According to ML-r2SCAN+rVV10, the (010) face of RbTaSeS2 [Cmc2_1, no. 36] has an IP of 4.68 eV. According to ML-r2SCAN+rVV10, Cr2AlC(0001) grown on Si(100), lattice match 4 (remark: this method failed a lab check) has an ideal work of separation of 4.06 J m-2. At the ML-DFT-HSE06 level, CuH18C14N15 [C2/m] shows an estimated band gap of 3.57 eV. According to ML-DFT-HSE06, Li4BiCuO6 [C2, no. 5] has a high-frequency dielectric constant of 4.63. According to ML-DFT-HSE06, Ca6LaLu2Nb3O18 [P2_1/c, no. 14] has an estimated band gap of 4.80 eV. At the ML-DFT-r2SCAN level, B4Ge3O12 [P-1, no. 2] shows a bulk modulus B0 of 100 GPa. According to ML-DFT-r2SCAN, Ca2AuFeO6 [P4/mcc, no. 124] has an elastic shear modulus of 64 GPa. At the ML-DFT-r2SCAN level, La8Mg4Sn7Ge [Pm-3m] shows an intraband plasma frequency of 1.19 eV. At the ML-DFT-HSE06 level, a Se antisite on the Mg site (Se_{Mg}) in MgSe [F-43m, no. 216] (remark: further charges may be stable) shows an ε(+1/0) − Ev of 1.03 eV. According to ML-RPBE, the (001) face of Ba3SrS4 [Cmmm, no. 65] has an energy of carbon adsorption with the revised Perdew–Burke–Ernzerhof (RPBE) functional of 4.75 eV. According to ML-r2SCAN+rVV10, the Cr(110)/β-NaFeO2-type LiGaO2(010) interface (remark: this method failed a lab check) has an ideal work of separation of 2.20 J m-2. At the ML-DFT-r2SCAN level, CaGaSiO4(OH) [Fmm2, no. 42] (T = 300 K) shows a phonon thermal conductivity of the isotopically pure crystal of 5.2 W/m·K. At the ML-DFT-r2SCAN level, Mo3Ti/amorphous HfSiO4 (remark: a learned potential made the glass; this method failed a lab check) shows a Φm,eff of 4.08 eV. According to ML-DFT-r2SCAN, RuNb8O9 [Pmmm] has an intraband plasma frequency of 3.22 eV. According to ML-DFT-r2SCAN, PaNb3Si2N2O7 [P-1, no. 2] has a static dielectric constant of 16.0. At the ML-DFT-r2SCAN level, Ir6Au2Zn [P6_3/m, no. 176] shows an elastic shear modulus of 87 GPa. According to ML-r2SCAN+rVV10, the (110) face of Cu2TeSe6 [Pnnm, no. 58] has a WF of 5.18 eV. At the ML-r2SCAN+rVV10 level, Be2InSbTe2 [Cmc2_1, no. 36] shows a bulk modulus B0 of 53 GPa. According to ML-r2SCAN with HSE06 band edges, Ca2N/BeTe(110) (remark: this method failed a lab check) has an n-SBH of 1.41 eV. At the ML-r2SCAN+rVV10 level, La6SnTe5 [C2/m] shows an intraband plasma frequency of 3.84 eV. According to ML-r2SCAN+rVV10 with HSE06 band edges, Fm-3m TmN(100) on Fm-3m CaF2(111) (remark: 4f levels left out) has a VBO (TmN − CaF2) of 6.05 eV. According to ML-r2SCAN+rVV10, Fm-3m Ca(100) on P42/mnm ZnF2(100), fit 2 (remark: this method failed a lab check) has an ideal work of separation of 3.01 J m-2. According to ML-DFT-r2SCAN, GaTiO2N [I2_12_12_1, no. 24] (remark: without LO-TO splitting) has a maximum zone-center phonon frequency (no LO-TO splitting) of 791 1/cm. At the ML-r2SCAN with HSE06 band edges level, a native Pb interstitial (Pb_{i}) in Pb2ScUS6 [P2_1/c, no. 14] (remark: further charges may be stable) shows an ε(0/-1) − Ev of 1.70 eV.